Fe3SnPt4Rh8 [P4mm] by ML-r2SCAN => estimated band gap Eg 0.0 eV
KIn4CoTe2Se6 [Cmc2_1] by ML-r2SCAN => ε_inf 7.7
2L-AgRu2O4(OH) by ML-r2SCAN+rVV10 (remark: this method failed a lab check) => energy per unit area required to separate the layers 0.61 J/m^2
Mg3Zn2O5 [I4/mmm], V on Mg's site by ML-HSE06 (remark: further charges may be stable) => transition level ε(+1/0) measured from the VBM 3.0 eV
Ba2Sr2In7Ag22Au15 (001) [P2/m] by ML-r2SCAN => γ_surf 0.7 J/m^2
BaLaAg3Sn6Se15 [P-3m1] by ML-r2SCAN+rVV10 => intraband plasma frequency 1.8 eV
InGaSb (25% In)/AlAsSb (50% Sb), strained to In0.5Ga0.5Sb (001) by ML-HSE06 + SOC (remark: this method failed a lab check) => CBM of AlAs0.5Sb0.5 relative to In0.25Ga0.75Sb 0.3 eV
Hf6Ru8Be15 [Fm-3m] by ML-r2SCAN => modulus of elasticity in shear 79 GPa
amorphous Sb20In10Ge7Te63 by ML-r2SCAN with HSE06's shift (remark: a learned potential made the glass; this method failed a lab check) => estimated optical band gap (Tauc) 0.7 eV
a-As32Ge16Se41Te11 by an ML model of a learned potential => mass density ρm 4.4 g cm⁻³
SnS2 (0001) [P-3m1]/Te (10-10) [P3_121], fit 2 by ML-r2SCAN+rVV10 with HSE06 band edges => VBM of SnS2 relative to Te -2.2 eV
Ta2O5 (110)/Tl (0001) interface by ML-r2SCAN+rVV10 with HSE06 band edges => φBn 1.6 eV
CdMgSe (43.75% Cd)/AlGaSb (25% Al), strained to In0.875Al0.125As (001) by ML-HSE06 + SOC (remark: this method failed a lab check) => CBM of Al0.25Ga0.75Sb relative to Cd0.4375Mg0.5625Se 0.5 eV
SmGaN2 [R-3c], neutral N-site vacancy, under nitrogen-rich conditions by ML-r2SCAN => energy of formation 2.6 eV
Mg3Zr [Pm-3m] by ML-r2SCAN => intraband plasma frequency 3.7 eV
TaV2/ZnO (10-10) interface by ML-r2SCAN with HSE06 band edges (remark: this method failed a lab check) => φBn -0.2 eV
UO2Cl [P4bm] by ML-r2SCAN => average electron effective mass 8 m₀
Cs4LiCr2PdS8 [Fddd] by ML-r2SCAN+rVV10 => ΔHf -1.1 eV per atom
C6H4Cl3CsN2O3 (10-1) [P2_1/m] by ML-r2SCAN+rVV10 => γ_surf 0.2 J/m^2
Sm2O2Se (01-11) [P-3m1]/SrZrO3 (110) [Pm-3m] by ML-r2SCAN+rVV10 with HSE06 band edges (remark: 4f levels left out) => VBM of Sm2O2Se relative to SrZrO3 2.0 eV
TbAs (100) [Fm-3m]/LaSF (101) [P4/nmm] interface, fit 3 by ML-r2SCAN+rVV10 (remark: this method failed a lab check) => work per unit area to separate the interface into two free surfaces 1.0 J/m^2
Li17Ti7Mn10O34 [P-3m1] by ML-r2SCAN+U => estimated band gap Eg 0.4 eV
La2O2S (01-11) [P-3m1]/S4O9 (0001) [R-3] by ML-r2SCAN+rVV10 with HSE06 band edges => VBM of La2O2S relative to S4O9 2.6 eV
Y2S3 [Fddd], at 300 kelvin by ML-r2SCAN => lattice thermal conductivity without isotope scattering 5 W/m·K
Y2Ta2VGa2Ge [R3m] by ML-r2SCAN+rVV10 => estimated band gap Eg 0.0 eV
a-Al0.45La0.28Si0.27O1.635 by ML-r2SCAN (remark: a learned potential made the glass) => static dielectric constant 11
Rb2KPuCl6 [P21/c] by ML-r2SCAN+U => ΔHf -2.4 eV per atom
Y2Hf3C5N10 [C2/m], N vacancy migration, ion charge: -3, path: the easiest by ML-r2SCAN on a learned potential's paths => migration barrier 1.5 eV
C7H7NS4W [C2/c], at 300 K by ML-r2SCAN => lattice thermal conductivity without isotope scattering 1.4 W/m·K
HgGeTe2 [R-3m] by ML-r2SCAN => intraband plasma frequency 3.5 eV
Zr3Al on amorphous Al2O3 by ML-r2SCAN (remark: a learned potential made the glass) => unrelaxed Wad 2.9 J/m^2
Ti9V6Zn3Si9C8 (001) [P4/mmm] by ML-r2SCAN => vacuum work function 4.4 eV